Learned estimates of DFT results for materials that may not exist.

* Si–B–O–N glass (31.6 at.% Si, 5.1 at.% B, 48.1 at.% O and 15.2 at.% N): ML-r2SCAN+rVV10 (remark: a learned potential made the glass) formation energy -2.37 eV/atom
* P–Al–O–N glass (31.4 at.% P, 5.5 at.% Al, 15.8 at.% O and 47.3 at.% N): ML-r2SCAN+rVV10 (remark: a learned potential made the glass) formation energy -1.26 eV/atom
* W–Si–O–N glass (23.7 at.% W, 3.5 at.% Si, 61.8 at.% O and 10.9 at.% N): ML-r2SCAN+rVV10 (remark: a learned potential made the glass) formation energy -2.13 eV/atom
* Si–Y–P–O glass (19 at.% Si, 13.7 at.% Y, 2.5 at.% P and 64.8 at.% O): ML-r2SCAN+rVV10 (remark: a learned potential made the glass) formation energy -3.29 eV/atom
* amorphous Fe43Al35Hf22 oxide: ML-r2SCAN+rVV10 (remark: a learned potential made the glass) formation energy -2.93 eV/atom
* B–Al–P–O glass (17.5 at.% B, 12.6 at.% Al, 7.1 at.% P and 62.8 at.% O): ML-r2SCAN+rVV10 (remark: a learned potential made the glass) formation energy -2.71 eV/atom
* amorphous Co64Fe24B12: ML-r2SCAN (remark: a learned potential made the glass) formation energy 0.05 eV/atom
* Zr–Si–Ba–Ge–O glass (14.2 at.% Zr, 9.9 at.% Si, 9.5 at.% Ba, 2.9 at.% Ge and 63.5 at.% O): ML-r2SCAN+rVV10 (remark: a learned potential made the glass) formation energy -3.27 eV/atom
* Sn–Al–In–Zn–O glass (14.7 at.% Sn, 10.5 at.% Al, 9.8 at.% In, 2.6 at.% Zn and 62.4 at.% O): ML-r2SCAN+rVV10 (remark: a learned potential made the glass) formation energy -2.13 eV/atom
* Sn–Zr–Ge–O glass (27.7 at.% Sn, 3.7 at.% Zr, 2 at.% Ge and 66.7 at.% O): ML-r2SCAN+rVV10 (remark: a learned potential made the glass) formation energy -1.93 eV/atom
* TeS glass (atomic ratio Te:S = 28:72): ML-r2SCAN+rVV10 (remark: a learned potential made the glass) formation energy 0.13 eV/atom
* amorphous Zr51Ca49 oxide: ML-r2SCAN+rVV10 (remark: a learned potential made the glass) formation energy -3.48 eV/atom